melt-quenched amorphous Ge₂₄Zr₉.₃O₆₆.₇ by ML-r²SCAN with HSE06's shift (remark: a learned potential made the glass; this method failed a lab check) => predicted Tauc gap 5.06 eV
melt-quenched amorphous germanium-silicon-tellurium-selenium (13 at.% Ge, 19 at.% Si, 29 at.% Te and 39 at.% Se) by ML-r²SCAN with HSE06's shift (remark: a learned potential made the glass; this method failed a lab check) => predicted Tauc gap 1.16 eV
melt-quenched amorphous Hf₁₈Zr₁₅.₉O₆₂.₈N₃.₃ by ML-r²SCAN with HSE06's shift (remark: a learned potential made the glass; this method failed a lab check) => predicted Tauc gap 4.41 eV
amorphous Sn56Si26Ge18 oxide by ML-r²SCAN with HSE06's shift (remark: a learned potential made the glass; this method failed a lab check) => predicted Tauc gap 3.08 eV
melt-quenched amorphous arsenic-antimony-tellurium (42 at.% As, 26 at.% Sb and 32 at.% Te) by ML-r²SCAN with HSE06's shift (remark: a learned potential made the glass; this method failed a lab check) => predicted Tauc gap 0.51 eV
amorphous Ti61Y30Sn9 oxide by ML-r²SCAN with HSE06's shift (remark: a learned potential made the glass; this method failed a lab check) => predicted Tauc gap 4.19 eV
amorphous Si64Te36 by ML-r²SCAN with HSE06's shift (remark: a learned potential made the glass; this method failed a lab check) => predicted Tauc gap 1.03 eV
melt-quenched amorphous germanium-arsenic-antimony-selenium (12 at.% Ge, 45 at.% As, 9 at.% Sb and 34 at.% Se) by ML-r²SCAN with HSE06's shift (remark: a learned potential made the glass; this method failed a lab check) => predicted Tauc gap 1.04 eV
melt-quenched amorphous AgS₃ by ML-r²SCAN with HSE06's shift (remark: a learned potential made the glass; this method failed a lab check) => predicted Tauc gap 1.17 eV
amorphous Si78Ca22 oxynitride with 12% N by ML-r²SCAN with HSE06's shift (remark: a learned potential made the glass; this method failed a lab check) => predicted Tauc gap 6.04 eV
melt-quenched amorphous Hf₂₁.₇Mg₁₃.₅Ta₂.₂O₆₂.₅ by ML-r²SCAN with HSE06's shift (remark: a learned potential made the glass; this method failed a lab check) => predicted Tauc gap 5.36 eV
melt-quenched amorphous Ti₂₈Mg₄.₉Hf₂.₁O₆₅ by ML-r²SCAN with HSE06's shift (remark: a learned potential made the glass; this method failed a lab check) => predicted Tauc gap 4.09 eV
melt-quenched amorphous Si₁₇.₁Ta₁₀.₈Nb₄.₉O₅₄.₄N₁₂.₈ by ML-r²SCAN with HSE06's shift (remark: a learned potential made the glass; this method failed a lab check) => predicted Tauc gap 3.81 eV
melt-quenched amorphous Si₁₉.₉B₁₄La₅.₁O₄₆.₄N₁₄.₇ by ML-r²SCAN with HSE06's shift (remark: a learned potential made the glass; this method failed a lab check) => predicted Tauc gap 5.40 eV
melt-quenched amorphous Si₁₅.₂Al₁₅.₂Y₆.₇O₆₃ by ML-r²SCAN with HSE06's shift (remark: a learned potential made the glass; this method failed a lab check) => predicted Tauc gap 6.38 eV
amorphous Si66Co34 oxynitride with 48% N by ML-r²SCAN with HSE06's shift (remark: a learned potential made the glass; this method failed a lab check) => predicted Tauc gap 3.79 eV
melt-quenched amorphous Si₁₄.₅Y₁₁.₅Al₁₁.₁O₆₂.₉ by ML-r²SCAN with HSE06's shift (remark: a learned potential made the glass; this method failed a lab check) => predicted Tauc gap 6.31 eV
amorphous Ge49Nb37Se14 by ML-r²SCAN with HSE06's shift (remark: a learned potential made the glass; this method failed a lab check) => predicted Tauc gap 1.97 eV
melt-quenched amorphous Zr₁₄.₈Y₁₀.₉Ti₉.₅O₆₄.₉ by ML-r²SCAN with HSE06's shift (remark: a learned potential made the glass; this method failed a lab check) => predicted Tauc gap 4.46 eV
melt-quenched amorphous Zr₁₉.₈Ga₁₆.₂O₆₄ by ML-r²SCAN with HSE06's shift (remark: a learned potential made the glass; this method failed a lab check) => predicted Tauc gap 5.03 eV
amorphous Ge16Ga10Te74 by ML-r²SCAN with HSE06's shift (remark: a learned potential made the glass; this method failed a lab check) => predicted Tauc gap 0.62 eV
melt-quenched amorphous Si₂₆Y₅.₅Ge₂.₇O₆₅.₈ by ML-r²SCAN with HSE06's shift (remark: a learned potential made the glass; this method failed a lab check) => predicted Tauc gap 6.34 eV
melt-quenched amorphous germanium-arsenic-antimony-selenium (13 at.% Ge, 36 at.% As, 10 at.% Sb and 41 at.% Se) by ML-r²SCAN with HSE06's shift (remark: a learned potential made the glass; this method failed a lab check) => predicted Tauc gap 1.16 eV
melt-quenched amorphous Al₂₀.₅Hf₉.₉Ga₇.₆O₆₂ by ML-r²SCAN with HSE06's shift (remark: a learned potential made the glass; this method failed a lab check) => predicted Tauc gap 5.35 eV